Surrogate-model predictions

film of orthorhombic Ir2Si (010) on cubic La (100) by surrogate r²SCAN+rVV10 -> work of separation per unit area 3.72 J m⁻²
P-6m2 TaN(11-20) on R-3 MnTiO3(0001) by surrogate r²SCAN+rVV10 (remark: this method failed a lab check: work of separation) -> work of separation per unit area 2.32 J m⁻²
film of cubic V3Sb (111) on tetragonal ZrS (001) by surrogate r²SCAN+rVV10 -> work of separation per unit area 2.26 J m⁻²
film of orthorhombic Cr3C2 (001) on orthorhombic CaZrO3 (100) by surrogate r²SCAN+rVV10 (remark: this method failed a lab check: work of separation) -> work of separation per unit area 2.29 J m⁻²
film of pyroxene-type BiGaO3 (001) on hexagonal AlN (10-10) by surrogate r²SCAN+rVV10 -> work of separation per unit area 1.86 J m⁻²
film of FeB-type ZrGe (001) on orthorhombic Ru5Si3 (110) by surrogate r²SCAN+rVV10 -> work of separation per unit area 3.62 J m⁻²
film of cubic Laves phase ZrW2 (100) on tetragonal CaHCl (001) by surrogate r²SCAN+rVV10 (remark: this method failed a lab check: work of separation) -> work of separation per unit area 0.71 J m⁻²
film of L12 VIr3 (100) on cubic ZrN (100) by surrogate r²SCAN+rVV10 -> work of separation per unit area 3.57 J m⁻²
film of tetragonal K2HgO2 (110) on hexagonal BaNiO3 (10-10) by surrogate r²SCAN+rVV10 -> work of separation per unit area 0.51 J m⁻²
film of hexagonal TaS2 (0001) on rhombohedral RbDyO2 (10-11) by surrogate r²SCAN+rVV10 (remark: this method failed a lab check: work of separation) -> work of separation per unit area 0.47 J m⁻²
film of monoclinic HfS3 (001) on orthorhombic KAuO2 (010) by surrogate r²SCAN+rVV10 -> work of separation per unit area 0.22 J m⁻²
film of cubic FeNi3 (110) on tetragonal Nb5Se4 (100) by surrogate r²SCAN+rVV10 -> work of separation per unit area 2.44 J m⁻²
P6422 TaSi2(10-11) on Pm-3m HoTl(111) by surrogate r²SCAN+rVV10 -> work of separation per unit area 2.72 J m⁻²
film of B2 TiRe (110) on orthorhombic perovskite NaMgF3 (001) by surrogate r²SCAN+rVV10 (remark: this method failed a lab check: work of separation) -> work of separation per unit area 0.95 J m⁻²
P-3m1 Ag2BaS2(10-11) on Pmn21 Ag3PSe4(110) by surrogate r²SCAN+rVV10 -> work of separation per unit area 0.48 J m⁻²
film of orthorhombic ScGe (111) on hexagonal YCu5 (10-10) by surrogate r²SCAN+rVV10 -> work of separation per unit area 2.28 J m⁻²